Output of a DFT surrogate for real and hypothetical materials (not first-principles results).

ML-r2SCAN+rVV10 with HSE06 band edges gives HfN(100)/ML TiS3 (remark: this method failed a lab check) an electron barrier of 0.1 eV.